A fitted model's guesses for real and hypothetical materials:

Calculations on Li4Br3Cl in No. 31 with ML-r2SCAN yield an electron effective mass of 0.4 m_e.
Calculations on a N-for-Se substitution (NSe) in AgTmSe2 in No. 19 with ML-HSE06 (remark: further charges may be stable; 4f levels left out) yield an acceptor ionization energy (0/-1) of 0.0 eV.
Calculations on Tl(0001) deposited on γ-LiAlO2-type LiAlO2(100) with ML-r2SCAN+rVV10 with HSE06 band edges yield a Schottky barrier Φn of 2.0 eV.
Calculations on the (110) face of GaFe3 in No. 225 with an ML model of the study of adsorption in HSE06 (starting from r2SCAN's structures) yield a HSE06 adsorption energy of OH of -0.6 eV.
Calculations on La2MgMoO6 in I4/m (at 300 K) with ML-r2SCAN yield a κ_lat without phonon-isotope scattering of 4 W/(m K).
With ML-r2SCAN+rVV10 with HSE06 band edges, we obtain for the orthorhombic CaAg(010)/wurtz-stannite Cu2HgSiSe4(110) interface (remark: this method failed a lab check) a Schottky barrier Φn of 0.0 eV.
Calculations on a NiTl/a-SiO2 stack with ML-r2SCAN (remark: a learned potential made the glass) yield a rigid work of separation of 0.1 J/m².
With ML-r2SCAN+rVV10, we obtain for Cs2Sn(NH2)6 in P-3 a hole effective mass mp* of 4 m_e.
Calculations on PdRbSe in No. 12 with ML-HSE06 yield an estimated band gap of 0.0 eV.
With ML-r2SCAN, we obtain for Ba6ZnZr(BO3)6 in R-3 an electronic part of the relative permittivity (εel) of 3.3.
With ML-r2SCAN+rVV10 with HSE06 band edges, we obtain for CuPd(110) deposited on SiC(10−10) (4H type) a Schottky barrier Φn of 1.9 eV.
With ML-r2SCAN+rVV10 with HSE06 band edges, we obtain for rhombohedral NaNO3(0001) on monoclinic Te2O5(10-1) a valence band discontinuity ΔEv (positive if higher in NaNO3) of 0.2 eV.